compound  space group  system  method  surface energy [J/m^2]
orthorhombic Ba2IrRhSn4  No. 38  (010) face  ML-DFT (r2SCAN)  0.78
cubic Cr2Mn6Ga  No. 225  (111) face  ML-DFT (r2SCAN)  1.69